Recall that the ML-estimated static relative permittivity of Mn5In2Re2As2O20 is 6.8.

Recall that the ML-estimated static relative permittivity of Y3La4Na3O12 is 28.7.